Neural-network predictions for real and hypothetical materials:

Compound	Symmetry	System	Functional	Remark	Result
Mg7Zr3SnPt18	Immm	-	ML-r2SCAN	-	shear modulus 71 GPa
Be$_{4}$Zn$_{2}$Ge$_{2}$TeS$_{13}$	No. 8	-	ML-r²SCAN+rVV10	-	bulk modulus 51.8 GPa
Y$_{0.8}$Ti$_{0.2}$O$_{x}$ glass	-	-	ML-r²SCAN+rVV10	a learned potential made the glass	density 4.95 g/cm³
GdMn$_{2}$BiSb$_{2}$O$_{12}$	No. 5	neutral O vacancy, oxygen-rich environment	ML-HSE06	-	defect formation energy 2.69 eV
amorphous Sr56Al22Se22 oxynitride with 12% N	-	-	ML-r2SCAN	a learned potential made the glass	predicted gap with tail states 2.87 eV
Mg$_{3}$BN$_{3}$ (magnesium boronitride)	No. 123	-	ML-r2SCAN	without LO-TO splitting	top optical phonon 1784 cm⁻¹
Sr$_{3}$Ta$_{6}$Si$_{4}$O$_{26}$	No. 189	-	ML-HSE06	-	electronic permittivity 3.59
MnSO$_{4}$ (manganous sulfate)	No. 141	-	ML-r²SCAN+U	-	mean linear thermal expansion at 300 K 10.8 ppm/K
Hf$_{2}$CP (20-21)	No. 194	-	ML-r2SCAN	-	surface energy 1.94 J/m²
Cr (elemental chromium)	No. 229	dilute solid solution of rhodium	ML-r2SCAN	-	heat of solution from its element 0.19 eV
TiCu$_{2}$Al in contact with GaP(110)	-	-	ML-r2SCAN	-	interface energy 0.85 J/m²
Y$_{2}$Ag$_{2}$In$_{3}$	No. 12	neutral Ag vacancy, silver-rich environment	ML-r2SCAN	-	defect formation energy 0.82 eV
ZrCo5N3	C2/m	-	ML-r2SCAN	-	shear modulus 93 GPa
AgZn2AlSe4	I-42m	(101) surface, from the bulk band edges	ML-HSE06	-	ionization potential 6.25 eV
Mn	I-43m	dilute Ca solute	ML-r2SCAN	-	heat of solution from its element 1.28 eV
O$_{2}$NiSi$_{2}$	No. 71	-	ML-r2SCAN	-	bulk modulus 103 GPa
B$_{0.58}$Ti$_{0.42}$O$_{1.71}$ glass	-	-	ML-r2SCAN	a learned potential made the glass	static dielectric constant 10.5
film of CuZn(110) on YF$_{3}$(001)	-	-	ML-r²SCAN+rVV10	this method failed a lab check	work of separation 0.56 J/m²
Nb$_{3}$As$_{2}$	No. 83	-	ML-r2SCAN	-	plasma frequency 2.63 eV
PdCu$_{2}$As$_{3}$ (10-10)	No. 194	-	ML-r²SCAN+rVV10	-	surface energy 0.77 J/m²
Ba₀.₅Pb₀.₅TiO₃/BiAl₀.₂₅Sc₀.₇₅O₃ interface, coherently strained to (001)-oriented GdScO₃	-	-	an ML model of a dielectric-dependent hybrid with spin–orbit coupling	this method failed a lab check	electron barrier from the first layer into the second 0.90 eV
CsTl$_{4}$GaAl$_{4}$Ge$_{5}$O$_{20}$	No. 81	-	ML-HSE06	without LO-TO splitting	top optical phonon 979 cm⁻¹
film of tetragonal Ca$_{4}$Sb$_{2}$O(001) on perovskite GdScO$_{3}$(100)	-	-	ML-r²SCAN+rVV10 with HSE06 band edges	4f levels left out	valence offset (film less substrate) 3.53 eV
Ba$_{11}$Sr$_{4}$ZnO$_{16}$ (310)	No. 139	-	ML-r2SCAN	-	surface energy 0.50 J/m²